Estimates from a network trained on simulations (not calculations).

With ML-r²SCAN shifted to the HSE06 gap, we obtain for rhombohedral Cu4TeW3O16 in R3 a birefringence at long wavelengths of 0.094.
With ML-DFT (r2SCAN), we obtain for tetragonal Ta5Nb8V2FeIr4 in P4/mbm an interband ε2 (1 eV) of 58.
Calculations on rhombohedral ZnAlSbS in R3m with ML-r²SCAN+rVV10 and r²SCAN yield a largest longitudinal e of 0.21 C/m².
With ML-DFT (r2SCAN), we obtain for the (11-23) surface of Ba2MgTi3N6 in R-3m a filled surface states above valence top of 0.131 eV.
Calculations on monoclinic thallium bismuth sulfide Tl5BiS4 in C2/m with ML-r²SCAN and r²SCAN+rVV10 yield a highest polar longitudinal frequency of 241 cm-1.
Calculations on Bi2Te2S in R3m with ML-r²SCAN+rVV10 and r²SCAN yield a largest shear thickness coupling k2 of 2.8 %.
Calculations on orthorhombic C14H14N4Te2 in Pnnm with ML-r²SCAN+rVV10 shifted to the HSE06 gap yield a refractive index at 589 nm of 2.23.
Calculations on cubic Ca-Ag-Au compound CaAgAu4 in F-43m with ML-DFT (r2SCAN) yield a states at Fermi level of 0.328 per eV per atom.
With ML-DFT (r2SCAN), we obtain for USe2O9 in P-1 a longitudinal sound speed of 2.98 km/s.
Calculations on the interface of InGaP (43.75% In) with Ge on InP(001) with ML-HSE06 with spin–orbit coupling yield an estimated second layer's gap of 0.300 eV.
With ML-DFT (r2SCAN), we obtain for cubic Ca2NiGe3O4 in Fd-3m an elastic constant (C11) of 166 GPa.
With ML-r²SCAN with spin–orbit coupling, we obtain for tetragonal cesium copper bromide Cs2CuBr7 in I4/mmm a conduction spin splitting of 0.0 meV.
With ML-r²SCAN+U shifted to the HSE06 gap, we obtain for trigonal manganese thorium oxide Mn2ThO6 in P-31m an estimated onset above band gap of 0.097 eV.
With ML-r²SCAN with HSE06 band edges, we obtain for a Ti atom occupying a Si lattice site (Ti_Si) in tetragonal Zn2SnSiP4 in I-4 (at the defect's most favorable μ limit) (remark: further charges may be stable) a formation energy with Fermi level at valence band top (charge -1) of 2.93 eV.
With ML-DFT (r2SCAN), we obtain for tetragonal Zr-Os-Ga-Pt compound Zr2Os3Ga4Pt in P-4m2 a daylight through a 10 nm film of 22.1 %.
Calculations on monoclinic Sr-Sn compound SrSn2 in P21/m with ML-DFT (r2SCAN) yield a vibrational free energy (298 K) of -66 meV/atom.